Estimates from a network trained on simulations for known or invented materials (not calculations):

## CdS2Sr (110) surface (I-42d, no. 122)
ML-r²SCAN results
estimated forbidden gap width at the crystal surface: 2.32 eV

## Pt2Ga3 on GaP(001)
ML-r2SCAN with HSE06 band edges results
remark: this method failed a lab check
hole barrier height: 0.91 eV